ML-r2SCAN with HSE06 band edges predicts that a S vacancy defect (VS) in KAu4AsS4 in #4 (remark: further charges may be stable) has a donor level (+/0) above E_v of 0.3 eV. ML-HSE06 gives N vacancy in C15H6CuN7S in Pmn21 (remark: further charges may be stable) a donor level (+/0) above E_v of 0.0 eV. ML-HSE06 predicts that a Sn-on-Sb substitution (SnSb) in hafnium palladium aluminum antimonide (Hf2Pd2AlSb) in #122 (remark: further charges may be stable) has a donor level (+/0) above E_v of 0.0 eV. ML-r2SCAN with HSE06 band edges predicts that an In-on-O substitution (InO) in ordered Sn0.25Si0.75O2 in #71 (remark: further charges may be stable) has a donor level (+/0) above E_v of 3.5 eV. ML-r2SCAN+rVV10 with HSE06 band edges gives a S antisite on the Hg site (SHg) in ordered Hg0.5Cd0.5S in #156 (remark: further charges may be stable) a donor level (+/0) above E_v of 0.6 eV. ML-DD-RSH-CAM gives a Sn-on-B substitution (SnB) in B5C38N5 in #8 (remark: further charges may be stable) a donor level (+/0) above E_v of 0.7 eV. ML-DD-RSH-CAM predicts that an O vacancy defect (VO) in SrSc2(SO3)4 in #2 (remark: further charges may be stable) has a donor level (+/0) above E_v of 3.8 eV. ML-HSE06 gives an O-on-N substitution (ON) in strontium tantalum nitride (Sr2TaN3) in #15 (remark: further charges may be stable) a donor level (+/0) above E_v of 2.9 eV. ML-HSE06 gives a Se vacancy defect (VSe) in Zn5Cd2Te3Se3S in #119 (remark: further charges may be stable) a donor level (+/0) above E_v of 0.8 eV. ML-r2SCAN with HSE06 band edges predicts that a Hf vacancy defect (VHf) in yttrium hafnium selenide (Y2HfSe5) in #62 (remark: further charges may be stable) has a donor level (+/0) above E_v of 0.3 eV. ML-HSE06 gives a F-on-O substitution (FO) in strontium tin oxide (SrSnO3) in #140 (remark: further charges may be stable) a donor level (+/0) above E_v of 3.5 eV. ML-r2SCAN with HSE06 band edges gives an Ir-on-Sc substitution (IrSc) in yttrium scandium oxide (YScO3) in #185 (remark: further charges may be stable) a donor level (+/0) above E_v of 2.1 eV.